Machine-learning estimates, not calculations

P213 CoSi(100) on Cmcm LaRh(010); ML-predicted r²SCAN+rVV10; work of separation W_sep: 2.54 J/m²
BeO (11−20)/Pd (111) interface; ML-predicted r²SCAN+rVV10 (remark: this method failed a lab check: a work of adhesion's change between two substrates); work of separation W_sep: 0.95 J/m²
Hf3Ge2 (111) covered by Cu15Si4 (110); ML-predicted r²SCAN+rVV10; work of separation W_sep: 3.68 J/m²
AlP (111)B covered by VH2 (111); ML-predicted r²SCAN+rVV10 (remark: this method failed a lab check: work of separation); work of separation W_sep: 0.93 J/m²
TiSi (110) covered by FeNi (101); ML-predicted r²SCAN+rVV10; work of separation W_sep: 3.29 J/m²
MnO2 (101) covered by Cu3Al (021); ML-predicted r²SCAN+rVV10 (remark: this method failed a lab check: work of separation); work of separation W_sep: 2.43 J/m²
CaSO4 (010) covered by TaP (001); ML-predicted r²SCAN+rVV10 (remark: this method failed a lab check: work of separation); work of separation W_sep: 0.87 J/m²
Fm-3m BaF2(111) on P-3m1 Ge2Sb2Te5(0001); ML-predicted r²SCAN+rVV10; work of separation W_sep: 0.29 J/m²
La2SiO5 (100) covered by monoclinic BiVO4 (010); ML-predicted r²SCAN+rVV10; work of separation W_sep: 1.11 J/m²
Ti-ended PbTiO3 (100)/Nb (110) interface; ML-predicted r²SCAN+rVV10 (remark: this method failed a lab check: a work of adhesion's change between two substrates); work of separation W_sep: 2.52 J/m²
RbTmO2 (10-14) covered by TiTe2 (0001); ML-predicted r²SCAN+rVV10 (remark: this method failed a lab check: work of separation); work of separation W_sep: 0.39 J/m²
TiO2 (110) (P4_2/mnm) covered by NbP (101); ML-predicted r²SCAN+rVV10 (remark: this method failed a lab check: work of separation); work of separation W_sep: 0.88 J/m²